These calculated values have been blurred a little, so none is exact

At the approximate HSE06 level, a Zr atom occupying a Hf lattice site paired with a W atom occupying a Hf lattice site in monoclinic HfO2 shows an E_bind (isolated defects minus complex) for Fermi level in the middle of the gap of -0.02 eV.

According to approximate HSE06, F on N's site next to O on N's site in wurtzite GaN [P63mc] has a (3+/+) charge transition level above the VBM of 1.61 eV.

At the approximate r2SCAN level, Zn migration by the interstitial mechanism in ZrO2 [P42/nmc] (tetragonal, charge +2) (remark: r2SCAN's barrier changed by +0.35 eV from the smaller supercell to the larger, so it may not be converged in the cell's size; With this defect the whole of the smaller supercell can distort from the tetragonal structure, and fall in r2SCAN by 0.3 eV; The lowest form's or the saddle's largest moves, in the smaller cell and then in HSE06, add up to over 0.8 Å, so HSE06's value is less sure) shows a barrier to long-range migration in three dimensions of 2.38 eV.